Machine-learning estimates, not calculations

compound & method & remark & result \\
\hline
Nb(110) on Zr-ended SrZrO3(101) (orthorhombic perovskite structure) & ML-predicted r²SCAN+rVV10 & this method failed a lab check: a work of adhesion's change between two substrates & reversible work per unit area to separate the interface into two free surfaces 1.79 J m⁻² \\
tetragonal Nb$_5$Se$_4$(110) on top of orthorhombic TiSi(001) & ML-predicted r²SCAN+rVV10 & - & work per unit area to separate the interface into two free surfaces 1.51 J m⁻² \\
α-Al(100) on top of cubic ScNiBi(110) & ML-predicted r²SCAN+rVV10 & this method failed a lab check: work of separation & work per unit area to separate the interface into two free surfaces 1.88 J m⁻² \\
cubic RuAl(110) on top of fcc Cu(111) & ML-predicted r²SCAN+rVV10 & - & work per unit area to separate the interface into two free surfaces 3.68 J m⁻² \\
P4/mbm Nb3Si2(110) on Pm-3m RbAu(110) & ML-predicted r²SCAN+rVV10 & this method failed a lab check: work of separation & work per unit area to separate the interface into two free surfaces 1.81 J m⁻² \\
Cu3Au(111) on B-ended ScB2(0001) (aluminium diboride structure) & ML-predicted r²SCAN+rVV10 & this method has passed no lab check, and failed one on pairs that react & reversible work per unit area to separate the interface into two free surfaces 3.83 J m⁻² \\
C15 YRh$_2$(111) on top of cubic HfRu(111) & ML-predicted r²SCAN+rVV10 & - & work per unit area to separate the interface into two free surfaces 3.7 J m⁻² \\
orthorhombic CaAg(001) on top of cubic SrMg(100) & ML-predicted r²SCAN+rVV10 & - & work per unit area to separate the interface into two free surfaces 1.4 J m⁻² \\
L10 MnPt(110) on top of cubic Yb(111) & ML-predicted r²SCAN+rVV10 & - & work per unit area to separate the interface into two free surfaces 2.81 J m⁻² \\
orthorhombic TaNi$_3$(001) on top of tetragonal Ba$_2$OTe(001) & ML-predicted r²SCAN+rVV10 & this method failed a lab check: work of separation & work per unit area to separate the interface into two free surfaces 1.16 J m⁻² \\
hexagonal Pm(0001) on top of tetragonal Ti$_5$Te$_4$(110) & ML-predicted r²SCAN+rVV10 & - & work per unit area to separate the interface into two free surfaces 1.73 J m⁻² \\
hcp Er(0001) on top of apatite Ca$_5$P$_3$O$_{12}$F(0001) & ML-predicted r²SCAN+rVV10 & this method failed a lab check: work of separation & work per unit area to separate the interface into two free surfaces 1.34 J m⁻² \\
α-Ta(100) on top of orthorhombic SrH$_2$(001) & ML-predicted r²SCAN+rVV10 & this method failed a lab check: work of separation & work per unit area to separate the interface into two free surfaces 1.62 J m⁻² \\
I4/mmm In(101) on P63/m PrBr3(10-10) & ML-predicted r²SCAN+rVV10 & this method failed a lab check: work of separation & work per unit area to separate the interface into two free surfaces 0.23 J m⁻² \\
tetragonal InGaP$_2$(100) [zincblende (110)] on top of cubic CuI(100) & ML-predicted r²SCAN+rVV10 & - & work per unit area to separate the interface into two free surfaces 0.49 J m⁻² \\
tetragonal CrO$_2$(110) on top of perovskite Ti$_3$AlN(110) & ML-predicted r²SCAN+rVV10 & - & work per unit area to separate the interface into two free surfaces 5.32 J m⁻² \\